Machine-learning estimates, not calculations

| Formula | Functional | Remark | Result |
|---|---|---|---|
| hexagonal GaN (10-10) covered by Ag3Sn (001) | ML-estimated r²SCAN+rVV10 | this method failed a lab check: work of separation | separation work 1.26 J m-2 |
| BeAl2O4 (100) covered by CaAg (001) | ML-estimated r²SCAN+rVV10 | this method failed a lab check: work of separation | separation work 2.51 J m-2 |
| Imm2 Cu2GeTe3(010) on Fm-3m Al(111) | ML-estimated r²SCAN+rVV10 | - | separation work 0.89 J m-2 |
| Pm-3m YPt3(110) on R-3m LiRhO2(10-14) | ML-estimated r²SCAN+rVV10 | this method failed a lab check: work of separation | separation work 2.3 J m-2 |
| RhTe (10-10) covered by Nb6C5 (021) | ML-estimated r²SCAN+rVV10 | - | separation work 1.75 J m-2 |
| PdTe (10-11) covered by Cu (111) | ML-estimated r²SCAN+rVV10 | - | separation work 1.95 J m-2 |
| R3c Ag3AsSe3(11-20) on R-3m KDyS2(0001) | ML-estimated r²SCAN+rVV10 | - | separation work 0.45 J m-2 |
| Pm-3m TlBr(110) on F-43m SiC(100) | ML-estimated r²SCAN+rVV10 | - | separation work 1.27 J m-2 |
| Na (110)/wolframite-type MgWO4 (−111) | ML-estimated r²SCAN+rVV10 | this method failed a lab check: a work of adhesion's change between two substrates | ideal work of separation (W_sep) 0.8 J m-2 |
| C2/m TiO(201) on P-3m1 CaMg2As2(10-11) | ML-estimated r²SCAN+rVV10 | this method failed a lab check: work of separation | separation work 1.45 J m-2 |
| SrMnO3 (100) covered by NiSi3P4 (100) | ML-estimated r²SCAN+rVV10 | - | separation work 1.74 J m-2 |
| tetragonal PbTiO3 (100) covered by PdP2O6 (210) | ML-estimated r²SCAN+rVV10 | - | separation work 0.96 J m-2 |
| ErMg (100) covered by tetragonal MoO2 (001) | ML-estimated r²SCAN+rVV10 | - | separation work 3.93 J m-2 |
| DyCl3 (021) covered by WC (11-20) | ML-estimated r²SCAN+rVV10 | this method failed a lab check: work of separation | separation work 0.93 J m-2 |
| I41/amd Mo2N(001) on Pa-3 PdAs2(100) | ML-estimated r²SCAN+rVV10 | - | separation work 2.69 J m-2 |
| AgCl (100) covered by VB (001) | ML-estimated r²SCAN+rVV10 | this method failed a lab check: work of separation | separation work 1.9 J m-2 |
| Pnma SrNbO3(100) on I-42d CuGaS2(101) | ML-estimated r²SCAN+rVV10 | this method failed a lab check: work of separation | separation work 1.66 J m-2 |
| In (101) covered by YPd3 (110) | ML-estimated r²SCAN+rVV10 | - | separation work 2.93 J m-2 |
| Cu (001)/Ti-terminated 211 MAX-type Ti2AlN (0001) | ML-estimated r²SCAN+rVV10 | this method has passed no lab check, and failed one on pairs that react | ideal work of separation (W_sep) 4.64 J m-2 |
| tetragonal HfO2 (001) covered by ThRh3 (100) | ML-estimated r²SCAN+rVV10 | this method failed a lab check: work of separation | separation work 1.59 J m-2 |
| GaAs (110) covered by MnGa (001) | ML-estimated r²SCAN+rVV10 | this method failed a lab check: work of separation | separation work 2.26 J m-2 |
| OsSb2 (101) covered by AlAs (110) | ML-estimated r²SCAN+rVV10 | - | separation work 1.38 J m-2 |
| NiAl (110)/GeO2 (101) (rutile type) | ML-estimated r²SCAN+rVV10 | this method failed a lab check: a work of adhesion's change between two substrates | ideal work of separation (W_sep) 2.22 J m-2 |
| NaMgF3 (010) covered by Pd2B (010) | ML-estimated r²SCAN+rVV10 | this method failed a lab check: work of separation | separation work 0.54 J m-2 |
| TbZn (100) covered by Nb2Se (001) | ML-estimated r²SCAN+rVV10 | - | separation work 2.32 J m-2 |
| HfB12 (100) covered by MnIr (110) | ML-estimated r²SCAN+rVV10 | - | separation work 4.88 J m-2 |
| SbI3 (0001) covered by Sb2Te3 (0001) | ML-estimated r²SCAN+rVV10 | - | separation work 0.27 J m-2 |
| Cd (0001)/β-NaFeO2-type MgSiN2 (100) | ML-estimated r²SCAN+rVV10 | this method failed its lab check | ideal work of separation (W_sep) 1.03 J m-2 |
| Tb2O2Te (102) covered by BaZnOS (011) | ML-estimated r²SCAN+rVV10 | - | separation work 1.2 J m-2 |
| Fd-3m YNi2(111) on I4mm Pb2ZrTiO6(110) [perovskite (100)] | ML-estimated r²SCAN+rVV10 | this method failed a lab check: work of separation | separation work 2.68 J m-2 |
| TiGa3 (112) covered by VRh3 (100) | ML-estimated r²SCAN+rVV10 | - | separation work 4.45 J m-2 |
| Ag2BaSnS4 (001) covered by Mo (110) | ML-estimated r²SCAN+rVV10 | this method failed a lab check: work of separation | separation work 2.54 J m-2 |